ML-r2SCAN+rVV10 with HSE06 band edges gives the SiO<sub>2</sub>(100) [P4<sub>1</sub>2<sub>1</sub>2]/hexagonal Sc<sub>2</sub>O<sub>2</sub>S(0001) interface a valence band offset ΔE<sub>v</sub> (positive if lower in Sc<sub>2</sub>O<sub>2</sub>S) of -2.35 eV.
ML-r2SCAN+rVV10 predicts that amorphous B<sub>0.52</sub>Si<sub>0.48</sub>O<sub>1.42</sub>N<sub>0.21</sub> (remark: a learned potential made the glass) has a Young's modulus of elasticity of 51.4 GPa.
ML-r2SCAN+rVV10 gives amorphous Si45Ga43Zr12 oxide (remark: a learned potential made the glass) a Young's modulus of elasticity of 77 GPa.
ML-r2SCAN meta-GGA predicts that the V<sub>O</sub><sup>×</sup> defect in BaSiO<sub>3</sub> (space group P2<sub>1</sub>/c, No. 14) (at the O-rich extreme) has an E<sub>f</sub> of 5.81 eV.
ML-r2SCAN meta-GGA predicts that V4Ga4Cu3AuSe12 (space group P1) has a predicted electronic band gap of 0.45 eV.
ML-r2SCAN+rVV10 with HSE06 band edges gives monolayer ZrSe2 on Ni(100) (remark: this method failed a lab check) an electron injection barrier of 0.32 eV.
ML-r2SCAN with hybrid band edges gives a-Mg<sub>0.7</sub>Zr<sub>0.3</sub>O<sub>1.3</sub> deposited on Ge (remark: a learned potential made the glass; this method failed a lab check) a conduction band offset (barrier for electrons) of 2.62 eV.
ML-DD-RSH-CAM gives P on S's site in BaS3 (space group P-421m) (remark: further charges may be stable) a (0/1−) thermodynamic transition level above the valence band edge of 1.38 eV.